Estimates for ideal, clean interfaces

surrogate r2SCAN+rVV10 gives Cmcm FeAl6(100) on Cmcm NbB(001) a work of separation of 3.85 J/m².

surrogate r2SCAN+rVV10 predicts that monoclinic TaSb2(20-1) on top of trigonal TiSe2(0001) has a work of separation of 0.38 J/m².

surrogate r2SCAN+rVV10 predicts that rhombohedral NaNO3(10-11) on top of cubic BeSe(110) has a work of separation of 0.19 J/m².

surrogate r2SCAN+rVV10 gives K(110) on WSi2(101) (molybdenum disilicide structure) (remark: this method has passed no lab check, and failed one on pairs that react) a work of separation of 1.29 J/m².

surrogate r2SCAN+rVV10 gives C15 PrPt2(110) on top of α-B6O(01-12) (remark: this method failed a lab check: work of separation) a work of separation of 3.06 J/m².

surrogate r2SCAN+rVV10 predicts that P63/mmc Tl(10-10) on Pm-3m NbIr3(110) has a work of separation of 2.75 J/m².

surrogate r2SCAN+rVV10 gives hexagonal Tm(0001) on top of hexagonal Mo2GaC(10-12) a work of separation of 3.79 J/m².

surrogate r2SCAN+rVV10 gives tetragonal TiH2(112) on top of orthorhombic AlTaO4(010) (remark: this method failed a lab check: work of separation) a work of separation of 1.67 J/m².

surrogate r2SCAN+rVV10 gives B2 HoHg(110) on top of orthorhombic Ru2Si(010) a work of separation of 3.18 J/m².

surrogate r2SCAN+rVV10 predicts that P-3m1 Cs2PtC2(10-10) on I-42m Cu2WS4(001) has a work of separation of 0.35 J/m².

surrogate r2SCAN+rVV10 predicts that hexagonal SrAg5(0001) on top of trigonal MgBr2(0001) (remark: this method failed a lab check: work of separation) has a work of separation of 0.31 J/m².

surrogate r2SCAN+rVV10 predicts that RuAl(110) on top of MgWO4(−111) (wolframite structure) (remark: this method failed a lab check: a work of adhesion's change between two substrates) has a work of separation of 1.24 J/m².